# Learned estimates of DFT results for known or invented materials (not first-principles results)

## cubic Mg6ZrO8 (No. 225)
ML-DFT-r2SCAN results
clamped-ion permittivity ε∞ computed with the r2SCAN functional: 3.18

## tetragonal SrCr2O7 (No. 137)
ML-DFT-HSE06 results
estimated energy band gap: 3.91 eV

## monoclinic LiTaNiPd3Se3O6 (No. 8)
ML-r2SCAN+rVV10 results
ΔHf: -1.36 eV per atom

## tetragonal Sr6(GaP4O16)(PO4) (No. 120)
ML-DFT-HSE06 results
ε∞: 2.62

## amorphous SiO2/HfO2 with an oxide layer of 75% Yb and 25% C
ML-DFT-r2SCAN results
remark: a learned potential made the glass; this method failed a lab check; the HfO2 is largely crystalline
threshold voltage shift: -0.264 V

## trigonal NGeS3 (No. 162)
ML-r2SCAN+rVV10 results
remark: without LO-TO splitting
highest optical phonon frequency at Γ: 1237 cm-1

## crystalline PtZn on amorphous Al2O3 with 4.5 O/nm² between them
ML-DFT-r2SCAN results
remark: a learned potential made the glass
W_sep (unrelaxed): 2.67 J m-2

## RbTmO2(10-11) grown on RbAgO(101)
ML-r2SCAN+rVV10 with HSE06 band edges results
remark: 4f levels left out
barrier height for holes going from the film to the substrate: -0.81 eV